Estimated by a model fitted to DFT

monoclinic HfO2, Ca substituting for Hf directly beside substitutional C on the Hf site; surrogate HSE06; binding energy (positive if they attract) (C_Hf(0) + Ca_Hf(-2) → C_Hf–Ca_Hf(-2)): 0.84 eV
quartz (SiO2) (P3221), Ba atom occupying a Si site next to C on the O site; ML-estimated HSE06; binding energy (positive if they attract) (Ba_Si(+1) + C_O(+2) → Ba_Si–C_O(+3)): 6.32 eV
cuprite Cu2O, complex of a Na atom occupying a Cu site and a S atom occupying an O site; estimated HSE06; reaction energy gain for Na_Cu(0) + S_O(0) → Na_Cu–S_O(0): -0.21 eV
theta-Al2O3 (C2/m), Te occupying one O site next to an extra Be atom between lattice sites; estimated HSE06; binding energy (positive if they attract) (Te_O(+2) + Be_i(+2) → Te_O–Be_i(+4)): -1.22 eV